Machine-learning estimates for real and hypothetical materials (not simulated directly).

With ML-r²SCAN shifted to the HSE06 gap, we obtain for trigonal CrPbTeO₆ in P-31c a photon energy hν at the 10 per micron onset of direct absorption of 2.1 eV. With ML-r²SCAN+U shifted to the HSE06 gap, we obtain for MnBeFe2SnO8 in Pbcn a photon energy hν at the 10 per micron onset of direct absorption of 3.4 eV. With ML-r²SCAN+U shifted to the HSE06 gap, we obtain for monoclinic K₂Ni₂P₆Os₂O₂₁ in P2₁ a photon energy hν at the 10 per micron onset of direct absorption of 3.6 eV. Calculations on tetragonal VAlMn₆O₁₆ in I4₁/amd with ML-r²SCAN+U shifted to the HSE06 gap yield a photon energy hν at the 10 per micron onset of direct absorption of 3.1 eV. Calculations on orthorhombic Li₈SiGe₃S₁₂ in Pmmm with ML-r²SCAN shifted to the HSE06 gap yield a photon energy hν at the 10 per micron onset of direct absorption of 4.3 eV. Calculations on tetragonal Ca₂Na₂RbCl₇ in I4/mmm with ML-r²SCAN+rVV10 shifted to the HSE06 gap yield a photon energy hν at the 10 per micron onset of direct absorption of 7.3 eV. Calculations on monoclinic NiMgP₂O₈ in P2₁/m with ML-r²SCAN+U shifted to the HSE06 gap yield a photon energy hν at the 10 per micron onset of direct absorption of 1.9 eV. Calculations on monoclinic CoNP in P2₁ with ML-r²SCAN shifted to the HSE06 gap yield a photon energy hν at the 10 per micron onset of direct absorption of 1.4 eV. Calculations on MnCN2 in Cmcm with ML-r²SCAN shifted to the HSE06 gap yield a photon energy hν at the 10 per micron onset of direct absorption of 3.7 eV. With ML-r²SCAN+rVV10 shifted to the HSE06 gap, we obtain for orthorhombic SnCs₂As₂ in Ibam a photon energy hν at the 10 per micron onset of direct absorption of 2.4 eV. With ML-r²SCAN+rVV10 shifted to the HSE06 gap, we obtain for orthorhombic HgIn₁₅Te₇S₁₅ in Pmm2 a photon energy hν at the 10 per micron onset of direct absorption of 2.5 eV. Calculations on monoclinic C₁₆H₁₅SbO₅ in P2₁ with ML-r²SCAN+rVV10 shifted to the HSE06 gap yield a photon energy hν at the 10 per micron onset of direct absorption of 4.1 eV. With ML-r²SCAN+rVV10 shifted to the HSE06 gap, we obtain for monoclinic TiLaKS₄ in P2₁/m a photon energy hν at the 10 per micron onset of direct absorption of 3.5 eV. With ML-r²SCAN+U+rVV10 shifted to the HSE06 gap, we obtain for monoclinic WNiO₄ in C2/c a photon energy hν at the 10 per micron onset of direct absorption of 4.5 eV. Calculations on triclinic AgInB₂H₈ in P-1 with ML-r²SCAN shifted to the HSE06 gap yield a photon energy hν at the 10 per micron onset of direct absorption of 4.3 eV. Calculations on triclinic Ag₅I₇ in P-1 with ML-r²SCAN shifted to the HSE06 gap yield a photon energy hν at the 10 per micron onset of direct absorption of 1.4 eV. Calculations on monoclinic Ac₂CeCs₂S₆ in C2/m with ML-r²SCAN+rVV10 shifted to the HSE06 gap yield a photon energy hν at the 10 per micron onset of direct absorption of 3.0 eV. With ML-r²SCAN+rVV10 shifted to the HSE06 gap, we obtain for ZnBiGaSe3S in P1 a photon energy hν at the 10 per micron onset of direct absorption of 2.8 eV. Calculations on orthorhombic Li₂Y₄Sb₄Pb₂O₁₉ in Imm2 with ML-r²SCAN shifted to the HSE06 gap yield a photon energy hν at the 10 per micron onset of direct absorption of 5.0 eV. Calculations on monoclinic AgYBaSe₃ in C2/m with ML-r²SCAN+rVV10 shifted to the HSE06 gap yield a photon energy hν at the 10 per micron onset of direct absorption of 3.2 eV. Calculations on Ba4Zn12SnTe3S14 in P1 with ML-r²SCAN+rVV10 shifted to the HSE06 gap yield a photon energy hν at the 10 per micron onset of direct absorption of 3.3 eV. With ML-r²SCAN+rVV10 shifted to the HSE06 gap, we obtain for Na2UTa3Si6Se9 in C2/c a photon energy hν at the 10 per micron onset of direct absorption of 1.8 eV. Calculations on CoZnP2Se6 in R3 with ML-r²SCAN+rVV10 shifted to the HSE06 gap yield a photon energy hν at the 10 per micron onset of direct absorption of 2.5 eV. Calculations on monoclinic NiAgMgF₆ in C2/c with ML-r²SCAN+U shifted to the HSE06 gap yield a photon energy hν at the 10 per micron onset of direct absorption of 2.3 eV. Calculations on tetragonal AgGaCs₂C₉F₉ in P4/nmm with ML-r²SCAN shifted to the HSE06 gap yield a photon energy hν at the 10 per micron onset of direct absorption of 2.7 eV. Calculations on orthorhombic C₄H₄AgN₃O₂ in Pca2₁ with ML-r²SCAN+rVV10 shifted to the HSE06 gap yield a photon energy hν at the 10 per micron onset of direct absorption of 4.7 eV. With ML-r²SCAN shifted to the HSE06 gap, we obtain for Cs6K4Mg3Sn5As3P9 in P-1 a photon energy hν at the 10 per micron onset of direct absorption of 2.4 eV. With ML-r²SCAN shifted to the HSE06 gap, we obtain for Ba2PaNpO8 in P2/m a photon energy hν at the 10 per micron onset of direct absorption of 3.5 eV. With ML-r²SCAN+U shifted to the HSE06 gap, we obtain for NH4VAgIr2O8(OH) in P1 a photon energy hν at the 10 per micron onset of direct absorption of 2.7 eV. Calculations on orthorhombic Sr₁₀P₉ICl₁₀ in Immm with ML-r²SCAN+rVV10 shifted to the HSE06 gap yield a photon energy hν at the 10 per micron onset of direct absorption of 3.1 eV. Calculations on AgGaSe2 in Pmn21 with ML-r²SCAN shifted to the HSE06 gap yield a photon energy hν at the 10 per micron onset of direct absorption of 2.1 eV. Calculations on orthorhombic GaSr₂AsSe₅ in Cmc2₁ with ML-r²SCAN+rVV10 shifted to the HSE06 gap yield a photon energy hν at the 10 per micron onset of direct absorption of 2.6 eV.